Neural-network predictions for known or invented materials (not calculations):

crystal; symmetry; method; remark; highest Γ-point phonon frequency [cm-1]
NaLiV2O6; C2/c; ML-r2SCAN; without LO-TO splitting; 987
monoclinic NiSnSi2O7; C2; ML-r²SCAN+U; without LO-TO splitting; 1067
monoclinic K2TiHCl7; P21/m; ML-r2SCAN; without LO-TO splitting; 2014
CaMn3S4; P-43m; ML-r²SCAN+rVV10; without LO-TO splitting; 313